Estimates, from a fitted model

For each compound: ML-estimated room-temperature thermal conductivity [W/(m K)]; ML-estimated bulk modulus B [GPa]; ML-estimated volume per atom V₀ [Å³]; ML-estimated shear modulus [GPa]
FeBrO: 6.9, 32.6, 18.4, 18.7
Zr$_{0.784}$Eu$_{0.336}$Ir$_{0.98}$Sb$_{0.9}$: 4.8, 140, 21, 56
YBiSe$_2$O: 1.5, 65, 23, 28.7
Cd$_{0.54}$Zn$_{0.46}$Se: 3.4, 57, 26, 20.3
CdP: 2.3, 66, 21, 30.4
AgYS$_2$: 1.2, 61, 23, 22.5
Nb$_4$HN$_7$: 7.9, 258, 10.5, 111
Ca$_{2.9}$Al$_2$Fe$_{0.1}$Si$_3$H$_{0.28}$O$_{12}$: 5.8, 164, 10.4, 105
ZnAl1.97Cr0.03O4: 10, 209, 9.5, 106
SrEr$_2$S$_4$: 2.0, 70, 24, 35.3
WSeF4: 1.4, 15.1, 18.2, 8.5
ordered Mg$_{0.5}$Cd$_{0.5}$GeAs$_2$: 4.0, 66, 25, 28.5
MnTa3Se6: 2.9, 67, 21, 39.5
LiEuSe2: 2.0, 47.9, 23, 21.8
NaY$_{0.4}$Gd$_{0.6}$F$_4$: 3.3, 72, 13.1, 32.0
InSiO$_3$: 13, 122, 13.5, 53
Co2MnGe0.1Sb0.9: 32, 163, 13.5, 73
P4/mbm BaLa$_2$PdO$_5$: 2.0, 121, 15.4, 53
Na$_4$W$_3$O$_{10}$: 2.6, 52, 13.2, 30.0
Zr$_3$Pt$_4$Sb$_4$: 4.7, 125, 22, 52
TaRuP: 9, 251, 14.0, 121
Cs6Y4Hg3I18Br6: 0.27, 11.6, 43, 6.2
Fe2SiO5: 7.5, 162, 10.8, 73
YBrO: 3.9, 42.9, 20, 27.1
Ba$_2$MnAl$_2$F$_{12}$: 1.7, 58, 13.2, 30.5
F$\bar{4}$3m Zn$_{0.78}$Be$_{0.22}$Se: 5.7, 71, 21, 32.9
WNiSb: 14, 176, 16.7, 73
YCl$_2$Al$_2$: 12, 45.0, 23, 25.2
Ca$_3$H$_2$O$_5$Yb$_2$: 3.1, 89, 13.1, 53
Na$_4$B$_3$SbO$_9$: 1.9, 56, 11.3, 30.6
BeSiP2: 65, 105, 16.5, 72
TbNi1.9Rh0.1P2: 23, 139, 14.0, 81